Values estimated by a neural network for known or invented materials (not first-principles results):

Calculations on In₂Ag₃GeBTeSe₇ in C2 with ML-r2SCAN+rVV10 yield an electron DOS mass mde of 0.122 mₑ.
Calculations on K₂CeTe₃ in C2/m with ML-r2SCAN+rVV10 yield an electron DOS mass mde of 31 mₑ.
With ML-DFT-r2SCAN, we obtain for Ba₄YBi₂NbO₁₂ in P2/m an electron DOS mass mde of 0.97 mₑ.
Calculations on Sr₂SnTe₄ in Pnma with ML-r2SCAN+rVV10 yield an electron DOS mass mde of 1.06 mₑ.